# ML estimates for materials that may not exist (not calculations)

With ML-r2SCAN, we obtain for In₂CaBaF₁₀ in I4/mmm, #139 (remark: without LO-TO splitting) a highest optical phonon frequency at Γ of 520 1/cm.
Calculations on Sr6Ca5Co6O21 in P2/m with ML-r²SCAN+U (remark: without LO-TO splitting) yield a highest optical phonon frequency at Γ of 695 1/cm.
With ML-r²SCAN+rVV10, we obtain for MgC₂Cl₃AsO₃·Cl₂O in Pmn2₁, #31 (remark: without LO-TO splitting) a highest optical phonon frequency at Γ of 1789 1/cm.
Calculations on CrBi₂Se₆ in Aea2, #41 with ML-r2SCAN (remark: without LO-TO splitting) yield a highest optical phonon frequency at Γ of 267 1/cm.
With ML-r²SCAN+rVV10, we obtain for Li3CeBi2 in P-3m1 (remark: without LO-TO splitting) a highest optical phonon frequency at Γ of 362 1/cm.
With ML-r2SCAN, we obtain for Cr₄Ni₃O₉ in C2/c, #15 (remark: without LO-TO splitting) a highest optical phonon frequency at Γ of 672 1/cm.
With ML-r²SCAN+rVV10, we obtain for Ag2GeTeSe2 in Imm2 (remark: without LO-TO splitting) a highest optical phonon frequency at Γ of 276 1/cm.
With ML-r²SCAN+rVV10, we obtain for Ba₃B₂As₄ in Pnma, #62 (remark: without LO-TO splitting) a highest optical phonon frequency at Γ of 860 1/cm.